Surrogate-model predictions

{"formula": "La₂O₃", "sg": "P3̄m1, no. 164", "case": "migration of the chlorine interstitial, hexagonal, q = +1", "xc": "ML-r2SCAN", "migration barrier [eV]": 1.21}
{"formula": "LaAlO3", "sg": "R-3c", "case": "Re migration by the interstitial mechanism, rhombohedral, charge 0", "xc": "ML-estimated r2SCAN", "migration barrier [eV]": 1.66}